# Surrogate-model predictions for real and hypothetical materials (not calculations)

Ca<sub>2</sub>Zn<sub>13</sub>Sn<sub>6</sub>Hg<sub>2</sub>Te<sub>23</sub> (R3m, no. 160)
functional: ML-r²SCAN+rVV10
E<sub>f</sub>: -0.51 eV/atom

Bi<sub>2</sub>SeS<sub>2</sub> (Pbcm, no. 57)
functional: ML-r²SCAN
remark: without LO-TO splitting
top zone-centre optical mode: 275 cm-1

amorphous germanium-tellurium-selenium (6 at.% Ge, 66 at.% Te and 28 at.% Se)
functional: ML-r²SCAN+rVV10
remark: a learned potential made the glass
Young's modulus: 17.7 GPa

KNbO<sub>3</sub>(010)/Si(110) interface
functional: ML-r²SCAN+rVV10
remark: this method failed a lab check
separation work: 1.71 J/m2

Na<sub>2</sub>CrV<sub>2</sub>Se<sub>6</sub> (C2/m, no. 12), evaluated at temperature T = 300 K
functional: ML-r²SCAN+rVV10
lattice thermal conductivity κ<sub>l</sub> in the absence of isotopic disorder: 2.40 W/m-K

monolayer WSi2N4 on 1T-TaS2
functional: ML-r²SCAN+rVV10
unrelaxed work of separation W<sub>sep</sub>: 0.32 J/m2

CaAs<sub>2</sub>PN (C2, no. 5)
functional: ML-r²SCAN+rVV10
shear modulus G: 23.4 GPa

Rb<sub>2</sub>K<sub>3</sub>InBr<sub>6</sub> (C2/m, no. 12)
functional: ML-r²SCAN+rVV10
hole effective mass: 6.4 m₀

amorphous germanium-tellurium-selenium (11 at.% Ge, 58 at.% Te and 31 at.% Se)
functional: ML-r²SCAN with HSE06's shift
remark: a learned potential made the glass; this method failed a lab check
predicted optical band gap E<sub>g</sub> from the Tauc plot: 0.76 eV

Hf4BN3 (C2/m), (31-1) surface
functional: ML-r²SCAN
work function: 2.76 eV

B<sub>8</sub>SbAs<sub>7</sub> (F-43m, no. 216)
functional: ML-HSE
predicted E<sub>gap</sub>: 1.65 eV

TlPbSbO<sub>6</sub> (P312, no. 149), (21-30) surface plane
functional: ML-r²SCAN
ionization potential (IP): 7.36 eV